A fitted model's guesses for materials that may not exist (not first-principles results):

Te vacancy in Mg5TeMo6Se3S15 (space group Cc) was studied in ML-r²SCAN+rVV10 with HSE06 band edges (remark: further charges may be stable), where its transition level above valence band (0/-1) equals 1.12 eV.

Within ML-DD-RSH-CAM, a S-site vacancy (V_S) in lithium aluminum disulfide (space group I-42d, No. 122) (remark: further charges may be stable) is found to have a transition level above valence band (0/-1) of 5.06 eV.

Within ML-r²SCAN with HSE06 band edges, a F-on-S substitution (F_S) in Y3MnGaS7 (space group P6_3, No. 173) (remark: further charges may be stable) is found to have a transition level above valence band (0/-1) of 2.31 eV.

Within ML-hybrid DFT (HSE06), a Ta-on-Ge substitution (Ta_Ge) in alpha-germanium nitride (remark: further charges may be stable) is found to have a transition level above valence band (0/-1) of 3.69 eV.